Estimates, from a fitted model

Columns: ML-estimated formation enthalpy per atom [eV atom⁻¹]; ML-estimated thermal conductivity [W/(m K)]; ML-estimated mean atomic volume [Å³]
K₂N₃I is -0.56, 1.4, 24.1
Ni2Co3 is -0.04, 140, 10.99
Ti₂Sr₃SiO₉ is -3.42, 4.8, 11.53
Bi₃InAsF₁₅ is -2.35, 0.64, 14.62
O₃Hg₂ is -0.16, 2.2, 15.23
K2PF6 [P-3m1] is -2.96, 1.4, 15.12
Hf3Ga4Au5 is -0.52, 14, 17.28
ReNa₂Br₆ is -1.06, 0.73, 29.8
PdIn₂ is -0.48, 90, 20.9
RbAlCH₂O₅ is -2.05, 1.5, 11.43
Nd₃C₃N₄ is -1.06, 4.4, 15.16
Cl₆Br₇ [Pnnm] is -0.12, 1.1, 31.2
CuAs₂ is -0.07, 13, 18.39
Bi₇NbRb₂O₁₄ is -1.56, 0.74, 17.31
CoTa₈ is -0.06, 18, 17.37
Bi₃Sm₅ is -0.94, 2.3, 30.6
Ba2Co4C3 is -0.12, 4.5, 15.90
Bi₂In₉ is -0.04, 23, 27.9
MoZn₄ [I4/m] is 0.02, 18, 16.09
Bi₂Cu₂Ho₂LaAs₄ is -0.85, 4.5, 22.9
ZnLu₂S₄ is -1.91, 3.2, 22.7
CaGaSiO4F is -3.15, 4.1, 11.23
InS₃ is -0.52, 2.0, 22.7
Mn3Te8 is -0.32, 1.2, 28.7